# Learned estimates of DFT results (not simulated directly)

## Cs6SbTe5O11F7 [P-1]
ML-r2SCAN+rVV10 shifted to the HSE06 gap results
Δn at 589 nm: 0.09

## CoWTeO6 [I4]
ML-r2SCAN+U shifted to the HSE06 gap results
Δn at 589 nm: 0.19

## NaUBrCl4 [C2/m]
ML-r2SCAN+U+rVV10 shifted to the HSE06 gap results
Δn at 589 nm: 0.08

## Cs2NaSr2LiO4 [P3m1]
ML-r2SCAN+rVV10 shifted to the HSE06 gap results
Δn at 589 nm: 0.03

## La₈Mg₈Bi₇SbH₈ [No. 62]
ML-r2SCAN shifted to the HSE06 gap + spin-orbit coupling results
Δn at 589 nm: 0.3

## ordered Ba₀.₇₅Sr₀.₂₅S [No. 65]
ML-r2SCAN+rVV10 shifted to the HSE06 gap results
Δn at 589 nm: 0.0017

## PtAu₂F₈ [No. 14]
ML-r2SCAN shifted to the HSE06 gap results
Δn at 589 nm: 0.5

## GdBiSb₂O₈ [No. 119]
ML-r2SCAN shifted to the HSE06 gap results
Δn at 589 nm: 0.06

## CoSb2F8 [C2/m]
ML-r2SCAN+rVV10 shifted to the HSE06 gap results
Δn at 589 nm: 0.09

## Ca3HfTi2N6 [C2/m]
ML-r2SCAN shifted to the HSE06 gap results
Δn at 589 nm: 0.4

## KScZnS3 [Cmcm]
ML-r2SCAN+rVV10 shifted to the HSE06 gap results
Δn at 589 nm: 0.19

## LaYGa2Te6 [P212121]
ML-r2SCAN shifted to the HSE06 gap + spin-orbit coupling results
Δn at 589 nm: 0.3

## Ba5SrLu2Ga4O15 [Cc]
ML-r2SCAN+U shifted to the HSE06 gap results
Δn at 589 nm: 0.017

## Ca₂ReCl₆ [No. 14]
ML-r2SCAN+rVV10 shifted to the HSE06 gap results
Δn at 589 nm: 0.04

## Nd₃Be₃BiO₁₀ [No. 6]
ML-r2SCAN shifted to the HSE06 gap results
Δn at 589 nm: 0.06

## BiIn₂TlS₆ [No. 15]
ML-r2SCAN+rVV10 shifted to the HSE06 gap results
Δn at 589 nm: 0.25

## V2O5 [Pmmn]
ML-r2SCAN shifted to the HSE06 gap results
Δn at 589 nm: 0.3

## Rb₃InBr₄ [No. 139]
ML-r2SCAN+rVV10 shifted to the HSE06 gap results
Δn at 589 nm: 0.05

## Ba₃BiRhO₆ [No. 167]
ML-r2SCAN shifted to the HSE06 gap results
Δn at 589 nm: 0.20

## GeMoSeS₃ [No. 187]
ML-r2SCAN+rVV10 shifted to the HSE06 gap results
Δn at 589 nm: 1.1

## Li₆Nb₅SbF₃₆ [No. 143]
ML-r2SCAN+rVV10 shifted to the HSE06 gap results
Δn at 589 nm: 0.009

## Mg₃VO₄ [No. 35]
ML-r2SCAN shifted to the HSE06 gap results
Δn at 589 nm: 0.05

## C32H22Cl2N2O4Ag [P-1]
ML-r2SCAN+rVV10 shifted to the HSE06 gap results
Δn at 589 nm: 1.0

## TlBWO₆ [No. 163]
ML-r2SCAN shifted to the HSE06 gap results
Δn at 589 nm: 0.11